tetragonal AtFeSe2 (#122) was studied in ML-r2SCAN and HSE06, where its sub-bandgap reflectance equals 0.25. orthorhombic TbCrO3 (#62) was studied in ML-HSE06, where its sub-bandgap reflectance equals 0.13. trigonal Sr3MnIrO6 (#147) was studied in ML-HSE06, where its sub-bandgap reflectance equals 0.14. monoclinic Mg5Nb10P6O45 (#8) was studied in ML-r²SCAN, where its sub-bandgap reflectance equals 0.11. monoclinic LiAl(AsO4)F (#15) was studied in ML-HSE06, where its sub-bandgap reflectance equals 0.060. Within ML-HSE06, hexagonal Ca2W3O8 (#186) is found to have a sub-bandgap reflectance of 0.13. orthorhombic BaGe6N8 (#44) was studied in ML-r²SCAN, where its sub-bandgap reflectance equals 0.15. Within ML-HSE06, rhombohedral Li3Ti4NbO12 (#146) is found to have a sub-bandgap reflectance of 0.15. Within ML-r²SCAN, Ca2YNbO6 (Pc) is found to have a sub-bandgap reflectance of 0.12. Within ML-r²SCAN, rhombohedral GaAl(BiO3)2 (#148) is found to have a sub-bandgap reflectance of 0.17. orthorhombic FeMoO3 (#62) was studied in ML-HSE06, where its sub-bandgap reflectance equals 0.22. Within ML-HSE06, monoclinic Hf(PO4)F (#15) is found to have a sub-bandgap reflectance of 0.061. K3VO4 (Imm2) was studied in ML-r²SCAN, where its sub-bandgap reflectance equals 0.055. Li6SiSn2S9 (P-1) was studied in ML-r²SCAN, where its sub-bandgap reflectance equals 0.13. Within ML-HSE06, Sr2SnTe2Se2 (P21/m) is found to have a sub-bandgap reflectance of 0.20. Within ML-HSE06, Ca2NbGaO6 (P21/c) is found to have a sub-bandgap reflectance of 0.12. SmTaO4 (Cm) was studied in ML-r²SCAN, where its sub-bandgap reflectance equals 0.13. trigonal Tl6SeCl4 (#147) was studied in ML-HSE06, where its sub-bandgap reflectance equals 0.17. Within ML-r²SCAN, orthorhombic Sm2RhO5 (#62) is found to have a sub-bandgap reflectance of 0.22. Within ML-HSE06, orthorhombic Co3BO6 (#62) is found to have a sub-bandgap reflectance of 0.17. Within ML-HSE06, CaZrCoF7 (P63) is found to have a sub-bandgap reflectance of 0.042. Within ML-r²SCAN, monoclinic Ag2In2TeS3 (#5) is found to have a sub-bandgap reflectance of 0.22. monoclinic BiIn2BS6 (#11) was studied in ML-HSE06, where its sub-bandgap reflectance equals 0.20. Within ML-HSE06, monoclinic LaYMo2N6 (#15) is found to have a sub-bandgap reflectance of 0.19.